# A fitted model's guesses for materials that may not exist

Crystal  Theory  Remark  Electron tunneling barrier [eV]
interface between a-AlHoO3 and Si  ML-r2SCAN with hybrid band edges  a learned potential made the glass; this method failed a lab check; 4f levels left out  1.71
interface between a-Ge0.6La0.4O1.31N0.33 and 4H-SiC  ML-r2SCAN with hybrid band edges  a learned potential made the glass; this method failed a lab check  0.26
interface between a-Ti0.7Ca0.3O1.7 and Si3Ge  ML-r2SCAN with hybrid band edges  a learned potential made the glass; this method failed a lab check  0.75
interface between a-Hf0.7Ta0.3O2.15 and 1L MoS2  ML-r2SCAN with hybrid band edges  a learned potential made the glass; this method failed a lab check  1.83
interface between a-Sn0.9Hf0.1O1.22N0.52 and 1L MoS2  ML-r2SCAN with hybrid band edges  a learned potential made the glass; this method failed a lab check  -0.22
amorphous Ga0.6Zr0.4O1.7 on monolayer MoS2  ML-r2SCAN with hybrid band edges  a learned potential made the glass; this method failed a lab check  1.24
interface between a-Si0.6Ho0.4O1.8 and GaN  ML-r2SCAN with hybrid band edges  a learned potential made the glass; this method failed a lab check; 4f levels left out  3.05
interface between a-Ge2Sc2O7 and 4H-SiC  ML-r2SCAN with hybrid band edges  a learned potential made the glass; this method failed a lab check  0.47
interface between a-P0.8Mg0.2O2.2 and 1L WSe2  ML-r2SCAN with hybrid band edges  a learned potential made the glass; this method failed a lab check  2.09
interface between a-Al0.6La0.4O1.5 and 1L WS2  ML-r2SCAN with hybrid band edges  a learned potential made the glass; this method failed a lab check  2.86
interface between a-Ti0.9Sn0.1O2 and GaAs  ML-r2SCAN with hybrid band edges  a learned potential made the glass; this method failed a lab check  0.57
interface between a-Al0.6Be0.4O1.3 and 4H-SiC  ML-r2SCAN with hybrid band edges  a learned potential made the glass; this method failed a lab check  1.31